Estimated by a model fitted to DFT

{"formula": "monoclinic hafnia", "sg": "P21/c", "case": "Li(Hf)–S(O) pair", "xc": "estimated HSE", "remark": "shallow levels aren't counted", "(5+/3+) level's depth below the conduction band minimum [eV]": 4.46}
{"formula": "A-lanthana", "case": "Na(La)–H(i) pair", "xc": "ML-estimated HSE", "remark": "shallow levels aren't counted", "(1−/3−) level's depth below the conduction band minimum [eV]": 1.57}
{"formula": "β-gallium(III) oxide", "sg": "C2/m", "case": "Cl(i)–Li(i) pair", "xc": "ML-HSE", "remark": "shallow levels aren't counted", "(1+/0) level's depth below the conduction band minimum [eV]": 1.14}
{"formula": "diamond cubic Si", "sg": "Fd-3m", "case": "Te on Si's site next to interstitial Co", "xc": "ML-estimated HSE", "remark": "shallow levels aren't counted", "(2+/1+) level's depth below the conduction band minimum [eV]": 0.81}